Surrogate-model predictions

Q: What does surrogate HSE06 give for Cuᵢ diffusion in tetragonal HfSiO₄ (space group No. 141) (zircon-type, q=0)?
A: The migration barrier is 0.18 eV.

Task: estimate the ML-estimated HSE06 result for Biᵢ diffusion in monoclinic hafnium zirconium oxide (HfZrO₄) (space group No. 7) (ordered ferroelectric, q=+5).
Answer: migration barrier 2.44 eV

Task: estimate the estimated HSE06 result for the Au_C–Se_C complex in 3C-SiC (remark: shallow levels aren't counted).
Answer: (+3/+2) triple donor level above the valence band 0.14 eV

Task: estimate the ML-HSE06 result for the B_Hf–O_Hf complex in m-HfO₂.
Answer: pair binding energy for B_Hf[-1] + O_Hf[-3] → (B_Hf–O_Hf)[-4] (> 0 is attractive) 0.42 eV

Q: What does ML-HSE06 give for the Clᵢ–Liᵢ complex in Si-I?
A: The pair binding energy for Clᵢ[0] + Liᵢ[+1] → (Clᵢ–Liᵢ)[+1] (> 0 is attractive) is 0.36 eV.

Task: estimate the ML-estimated HSE06 result for Hf on Al's site next to Nb on Al's site in theta-Al2O3 (space group C2/m).
Answer: pair binding energy for Fermi energy at the valence band edge (> 0 is attractive) -0.88 eV

Task: estimate the ML-HSE06 result for the Si_Zr–Te_O complex in baddeleyite (ZrO₂).
Answer: pair binding energy for Si_Zr[0] + Te_O[+2] → (Si_Zr–Te_O)[+2] (> 0 is attractive) 2.15 eV

Q: What does ML-HSE06 give for Cl on O's site next to Ti on La's site in hexagonal La2O3 (space group P-3m1) (remark: shallow levels aren't counted)?
A: The (-1/-2) double acceptor level above the valence band is 5.13 eV.